All values below are estimates from a machine-learned model of what the named method would give, not calculations or measurements. Some random noise has been added.

The ML-HSE06 data give the binding energy (cost of moving the two defects far apart, all species neutral) for a pair of adjacent defects in SiGe comprising one Al atom in place of a host Si atom and the W interstitial as 1.5 eV.
Within the ML-HSE06 approximation, the pairing energy (isolated neutral defects minus neutral pair, positive if bound) for rutile SnO2 containing a single Na interstitial and the F_O substitutional defect as nearest neighbours takes the value 0.25 eV.
With exchange and correlation described by ML-r2SCAN, the segregation energy per dopant atom for interstitial Sc in the interfacial region of Cd (hcp)/Si(111) (remark: an idealized interface) is -2.1 eV.
Estimated interface segregation energy for the Li interstitial at the interface of Si(001) with an overlayer of AuCu3 (remark: an idealized interface) (ML-r2SCAN): -0.82 eV.
For the relaxed work of separation of the interface between CuAu(101) and Ni2Si(210) (Co2Si structure) containing 6.4e14 atoms/cm² of B (remark: not checked against measurements), ML-r2SCAN yields 2.4 J/m².
For the TiAl2 (relaxed from COD 1528043)/Ge(001) heterointerface hosting substitutional Te on the Ge site (remark: an idealized interface), the solute segregation energy (energy with the dopant at its preferred interface site less that with it in the semiconductor) at the ML-r2SCAN level of theory is about -2.5 eV.
